# ML estimates for real and hypothetical materials

We ran ML-r2SCAN meta-GGA on orthorhombic ordered MgBeTe0.25S1.75 [No. 33] (remark: without LO-TO splitting) and found that its highest optical phonon frequency at Γ is 563 cm^-1. We ran ML-r2SCAN meta-GGA on an OsY gate electrode on HfO2, with 7 O/nm² at the interface (remark: a learned potential made the glass) and found that its unrelaxed Wad is 3.30 J m-2. When monolayer ZrSe2 on TiN(100) is calculated with ML-r²SCAN+rVV10 with HSE06 band edges (remark: this method failed a lab check), the Schottky barrier to the conduction band is 0.18 eV. When an interstitial hydrogen atom (H_i) in orthorhombic MgSiO3 [No. 60] is calculated with an ML model of the study of a defect (r²SCAN, against HSE06's band edges) (remark: further charges may be stable), the defect formation enthalpy at mid-gap EF under the growth conditions most favourable to the defect is 1.23 eV.